| Formula | Symmetry | Functional | Valence-band hole effective mass [m0] |
|---|---|---|---|
| Ba3CeMgS6 | R-3c | ML-r2SCAN+rVV10 | 2.68 |
| Cd2In2Te8Zn3 | P-1 | ML-r2SCAN+rVV10 | 0.57 |
| Be2Br4Cl3Ru | P31m | ML-r2SCAN+rVV10 | 5.4 |
| Co3Cr4FeO12 | C2/c | ML-r2SCAN+U | 6.1 |
| BFrO2 | Pnma | ML-r2SCAN+rVV10 | 4.6 |
| KMnO12P4Rb | C222 | ML-r2SCAN+U | 25.8 |
| La3Li3Sb4 | P1 | ML-r2SCAN+rVV10 | 0.44 |
| BaCr2O8Tl2 | R-3m | ML-r2SCAN meta-GGA | 1.88 |
| trigonal potassium germanium fluoride | - | ML-r2SCAN meta-GGA | 12.9 |
| H3La2N | C2/m | ML-r2SCAN meta-GGA | 1.49 |
| Bi2BrClF6KRb | P-1 | ML-r2SCAN meta-GGA | 4.3 |
| BiCuO8Re2 | P-1 | ML-r2SCAN meta-GGA | 4.0 |
| La3NOS2 | C2/m | ML-r2SCAN meta-GGA | 2.79 |
| KRb2TiCu3Se5 | Pmm2 | ML-r2SCAN+rVV10 | 1.12 |
| AgAlSnTe4 | I-4 | ML-r2SCAN meta-GGA | 0.54 |
| zirconium(IV) fluoride (ZrF4) | I-43m | ML-r2SCAN+rVV10 | 5.4 |